Learned estimates of DFT results for materials that may not exist

## amorphous SiO$_2$–HfO$_2$ dielectric stack incorporating a layer of Ba–Ge–O with cation fractions of 50% Ba and 50% Ge
ML-r2SCAN results
remark: a learned potential made the glass; this method failed a lab check; the HfO2 is largely crystalline
threshold shift: -0.804 V

## NbC(100) contact to 1L h-BN
ML-r²SCAN+rVV10 results
unrelaxed work of separation: 0.41 J/m²

## melt-quenched amorphous Sb$_{37}$Se$_{59}$Te$_4$
ML-r2SCAN results
remark: a learned potential made the glass
static dielectric constant: 30.2

## Ca$_3$TiO$_4$F$_{10}$ (Cmmm)
ML-r2SCAN results
electronic permittivity: 2.24

## Ca$_2$Zn$_2$Ni$_2$AgF$_{15}$ (P1)
ML-HSE06 results
electronic permittivity: 2.84

## melt-quenched amorphous Ge$_{34}$Se$_{10}$Te$_{56}$
ML-r²SCAN+rVV10 results
remark: a learned potential made the glass
density: 5.26 g/cm³

## BaAgSb (P6$_3$/mmc), point defect Pd$_\text{Sb}$
ML-r²SCAN+rVV10 with HSE06 band edges results
remark: further charges may be stable
transition level above valence band (+1/0): 0.01 eV

## melt-quenched amorphous Zr$_{0.51}$Mg$_{0.26}$Si$_{0.23}$O$_x$N$_y$ (N/(N+O) = 0.34)
ML-r2SCAN results
remark: a learned potential made the glass
static dielectric constant: 18.4